Output of a DFT surrogate for possibly hypothetical materials (not first-principles results):

At the ML-r2SCAN with HSE06 band edges level, F incorporated on the O sublattice (F_O) in Rb₄TeO₅ (space group P1̄, no. 2) (in the growth limit that most favours this defect) (remark: further charges may be stable) shows a defect formation energy E^f for a mid-gap Fermi level of 0.4 eV.

At the ML-r2SCAN with HSE06 band edges level, N incorporated on the O sublattice (N_O) in SbO₅As (space group P2₁2₁2₁, no. 19) (in the growth limit that most favours this defect) (remark: further charges may be stable) shows a defect formation energy E^f for a mid-gap Fermi level of 4.0 eV.

According to an ML model of the study of a defect (r2SCAN, against HSE06's band edges), a N interstitial defect (Nᵢ) in Sn₂Ag₃Ge₃P₆ (space group I4̄3m, no. 217) (remark: further charges may be stable) has a formation energy of the defect with the Fermi level at mid-gap, under growth conditions that favour it of 2.8 eV.

At the ML-r2SCAN with HSE06 band edges level, a H interstitial defect (Hᵢ) in BeZnSe₂ (space group I4̄2d, no. 122) (in the growth limit that most favours this defect) (remark: further charges may be stable) shows a defect formation energy E^f for a mid-gap Fermi level of 2.3 eV.

According to ML-r2SCAN with HSE06 band edges, Mn incorporated on the Li sublattice (Mn_Li) in MoYLiS₂O₁₁ (space group I4̄, no. 82) (in the growth limit that most favours this defect) (remark: further charges may be stable) has a defect formation energy E^f for a mid-gap Fermi level of -0.3 eV.

According to ML-r2SCAN+rVV10 with HSE06 band edges, a S vacancy defect (Vac_S) in Na₃SbS₃ (space group P2₁3, no. 198) (in the growth limit that most favours this defect) (remark: further charges may be stable) has a defect formation energy E^f for a mid-gap Fermi level of 1.4 eV.

At the ML-r2SCAN with HSE06 band edges level, O on As's site in MgAs4 (space group P41212) (in the growth that favours it most) (remark: further charges may be stable) shows a defect formation energy E^f for a mid-gap Fermi level of 3.2 eV.

At the ML model of the study of a defect (r2SCAN, against HSE06's band edges) level, interstitial Cu in Ca3Al3Ge2TaO14 (space group P321) (remark: further charges may be stable) shows a formation energy of the defect with the Fermi level at mid-gap, under growth conditions that favour it of 1.9 eV.